At the ML model of a dielectric-dependent hybrid+SOC level, CaZr0.5Ge0.5O3/LaAl0.5Sc0.5O3 on NaTa0.75Sb0.25O3(001) (remark: this method failed a lab check) shows an electron barrier from the first layer into the second of 0.2 eV.

At the ML model of a dielectric-dependent hybrid+SOC level, K0.5Ag0.5Ta0.5Nb0.5O3/SrHfO3 on LaGaO3(001) (remark: this method failed a lab check) shows an electron barrier from the first layer into the second of 2.7 eV.

At the ML model of a dielectric-dependent hybrid+SOC level, the junction between KNb0.75Ta0.25O3 and CaSnO3 on KTaO3(001) (remark: this method failed a lab check) shows an electron barrier from the first layer into the second of 1.1 eV.

At the ML model of a dielectric-dependent hybrid+SOC level, LaAl0.75Lu0.25O3/LaAl0.5Sc0.5O3 on SrTiO3(001) (remark: this method failed a lab check) shows an electron barrier from the first layer into the second of 0.2 eV.

At the ML model of a dielectric-dependent hybrid+SOC level, the junction between Pb0.5Ba0.5HfO3 and PbZrO3 on LaSc0.75In0.25O3(001) (remark: this method failed a lab check) shows an electron barrier from the first layer into the second of -0.5 eV.

At the ML model of a dielectric-dependent hybrid+SOC level, the junction between β-Ga1.25Al0.75O3 and β-Lu0.25Al0.75ScO3 on β-Al1.25In0.25Ga0.5O3(−201) (remark: this method failed a lab check) shows an electron barrier from the first layer into the second of 1.0 eV.

At the ML model of a dielectric-dependent hybrid+SOC level, NaSbO3/BiAl0.25Sc0.75O3 on PbZr0.25Ge0.75O3(001) (remark: this method failed a lab check) shows an electron barrier from the first layer into the second of 1.8 eV.

According to an ML model of a dielectric-dependent hybrid+SOC, the junction between PbHfO3 and Y0.5La0.5ScO3 on KTa0.5Nb0.5O3(001) (remark: this method failed a lab check) has an electron barrier from the first layer into the second of 2.6 eV.

According to an ML model of a dielectric-dependent hybrid+SOC, CaSn0.5Ge0.5O3/PbTi0.25Ge0.75O3 on BaSn0.75Ge0.25O3(001) (remark: this method failed a lab check) has an electron barrier from the first layer into the second of -0.1 eV.

According to an ML model of a dielectric-dependent hybrid+SOC, the junction between Y0.5La0.5ScO3 and NaSbO3 on NdScO3(001) (remark: this method failed a lab check) has an electron barrier from the first layer into the second of -3.9 eV.

At the ML model of a dielectric-dependent hybrid+SOC level, the junction between KTaO3 and CaSn0.75Hf0.25O3 on NdScO3(001) (remark: this method failed a lab check) shows an electron barrier from the first layer into the second of 1.2 eV.

According to an ML model of a dielectric-dependent hybrid+SOC, SrZr0.75Ti0.25O3/SrZr0.75Hf0.25O3 on Sr0.5Pb0.5ZrO3(001) (remark: this method failed a lab check) has an electron barrier from the first layer into the second of 1.1 eV.

At the ML model of a dielectric-dependent hybrid+SOC level, the junction between β-Ga1.25Al0.75O3 and β-In0.5Al1.5O3 on β-Al1.25In0.25Ga0.5O3(001) (remark: this method failed a lab check) shows an electron barrier from the first layer into the second of 0.1 eV.

According to an ML model of a dielectric-dependent hybrid+SOC, the junction between β-Ga1.75Al0.25O3 and β-Al1.25In0.25Ga0.5O3 on β-Al0.25In0.25Ga1.5O3(001) (remark: this method failed a lab check) has an electron barrier from the first layer into the second of 0.5 eV.

According to an ML model of a dielectric-dependent hybrid+SOC, the junction between β-Ga1.75In0.25O3 and β-AlGaO3 on β-In0.25Ga1.75O3(010) (remark: this method failed a lab check) has an electron barrier from the first layer into the second of 1.2 eV.

At the ML model of a dielectric-dependent hybrid+SOC level, the junction between Bi0.5Y0.5ScO3 and LaScO3 on AgNbO3(001) (remark: this method failed a lab check) shows an electron barrier from the first layer into the second of 1.1 eV.

According to an ML model of a dielectric-dependent hybrid+SOC, the junction between β-AlGaO3 and β-In0.25Al0.75GaO3 on β-Al0.5In0.25Ga1.25O3(001) (remark: this method failed a lab check) has an electron barrier from the first layer into the second of -0.4 eV.

According to an ML model of a dielectric-dependent hybrid+SOC, the junction between β-Ga1.5Al0.5O3 and β-Al0.75In0.5Ga0.75O3 on β-AlGaO3(−201) (remark: this method failed a lab check) has an electron barrier from the first layer into the second of -0.3 eV.

At the ML model of a dielectric-dependent hybrid+SOC level, the junction between SrHf0.25Zr0.75O3 and Y0.5La0.5ScO3 on BaSnO3(001) (remark: this method failed a lab check) shows an electron barrier from the first layer into the second of 0.6 eV.

According to an ML model of a dielectric-dependent hybrid+SOC, the junction between Pb0.5Ba0.5TiO3 and Ba0.5Pb0.5Hf0.25Ti0.75O3 on PbHfO3(001) (remark: this method failed a lab check) has an electron barrier from the first layer into the second of 0.0 eV.

At the ML model of a dielectric-dependent hybrid+SOC level, the junction between SrSnO3 and KNb0.75Ta0.25O3 on KSbO3(001) (remark: this method failed a lab check) shows an electron barrier from the first layer into the second of -1.0 eV.

At the ML model of a dielectric-dependent hybrid+SOC level, the junction between β-Ga2O3 and β-Al0.75In0.5Ga0.75O3 on β-Al0.5In0.25Ga1.25O3(−201) (remark: this method failed a lab check) shows an electron barrier from the first layer into the second of 0.3 eV.

At the ML model of a dielectric-dependent hybrid+SOC level, CaTiO3/KTa0.5Nb0.5O3 on YAlO3(001) (remark: this method failed a lab check) shows an electron barrier from the first layer into the second of -0.7 eV.

At the ML model of a dielectric-dependent hybrid+SOC level, the junction between β-Ga0.75Al1.25O3 and β-Al1.5In0.25Ga0.25O3 on β-Al0.25Ga1.75O3(001) (remark: this method failed a lab check) shows an electron barrier from the first layer into the second of -0.2 eV.

According to an ML model of a dielectric-dependent hybrid+SOC, the junction between KSb0.75Ta0.25O3 and BaSnO3 on Ba0.5Ca0.5Zr0.5Hf0.5O3(001) (remark: this method failed a lab check) has an electron barrier from the first layer into the second of 0.5 eV.

At the ML model of a dielectric-dependent hybrid+SOC level, PbZrO3/PbZr0.25Ti0.75O3 on KTaO3(001) (remark: this method failed a lab check) shows an electron barrier from the first layer into the second of -0.6 eV.

At the ML model of a dielectric-dependent hybrid+SOC level, the junction between PbSn0.25Hf0.75O3 and LaLu0.75Al0.25O3 on Ba0.5Pb0.5TiO3(001) (remark: this method failed a lab check) shows an electron barrier from the first layer into the second of 3.2 eV.

According to an ML model of a dielectric-dependent hybrid+SOC, LaAl0.25Sc0.75O3/Sr0.5Pb0.5HfO3 on BaSnO3(001) (remark: this method failed a lab check) has an electron barrier from the first layer into the second of -1.1 eV.

At the ML model of a dielectric-dependent hybrid+SOC level, the junction between KNbO3 and K0.5Na0.5Nb0.5Sb0.5O3 on NaTa0.75Nb0.25O3(001) (remark: this method failed a lab check) shows an electron barrier from the first layer into the second of 1.6 eV.

At the ML model of a dielectric-dependent hybrid+SOC level, the junction between BiSc0.25Al0.75O3 and SrSn0.5Zr0.5O3 on Sr0.5Pb0.5Ti0.75Ge0.25O3(001) (remark: this method failed a lab check) shows an electron barrier from the first layer into the second of 2.5 eV.

At the ML model of a dielectric-dependent hybrid+SOC level, the junction between Ag0.5Na0.5NbO3 and PbTi0.75Hf0.25O3 on LaGaO3(001) (remark: this method failed a lab check) shows an electron barrier from the first layer into the second of 0.4 eV.

According to an ML model of a dielectric-dependent hybrid+SOC, the junction between CaGe0.25Sn0.75O3 and PbTi0.25Sn0.75O3 on SrTiO3(001) (remark: this method failed a lab check) has an electron barrier from the first layer into the second of -0.2 eV.